None of the values below was calculated or measured; each is a machine-learned estimate of what the named method would yield. Some random noise has been added.

The estimated HSE value of the binding energy E$_b$ (neutral pair from neutral constituents, > 0 is attractive) for Co on Sr's site next to interstitial Zn in tetragonal SrTiO3 (I4/mcm) is 3.7 eV.
Estimated association energy for neutral pair from neutral constituents (energy cost of separating the pair) for a complex of substitutional iron on the lanthanum site and interstitial chromium in A-La$_{2}$O$_{3}$ (estimated HSE): 4.3 eV.
The estimated HSE functional places the binding energy for neutral pair from neutral constituents (energy released on pairing) for Bi_O–Ge_Al in θ-Al2O3 (C2/m) at about 2.98 eV.
The Eb for neutral defects (isolated defects minus complex) obtained with estimated HSE for the (Se_{P} + Vac_{Ga}) complex in zinc-blende gallium monophosphide is about 2.2 eV.
Next is an arsenic atom occupying an oxygen lattice site adjacent to a calcium atom occupying a zinc lattice site in ZnO, where estimated HSE puts the pairing energy for neutral pair from neutral constituents (positive = bound) at about -0.66 eV.
The binding energy of the complex (energy cost of separating the pair) for neutral pair from neutral constituents obtained with estimated HSE for Fe_i–Li_i in GaN is about 1.1 eV.
The entry for the complex formed by the Hf vacancy and N on the O site (VHf–NO) in m-HfO2 records the estimated HSE E_b (energy released on pairing) for neutral pair from neutral constituents as about 2.0 eV.
Going by estimated HSE, the binding energy (energy released on pairing) for neutral defects for boron replacing aluminum neighboring bromine replacing arsenic in zinc blende aluminum arsenide should be 1.0 eV.
Entry for a complex of Re substituting for Zn and a Mn interstitial in ZnTe: estimated HSE complex binding energy for neutral pair from neutral constituents (> 0 is attractive) = 2.5 eV.
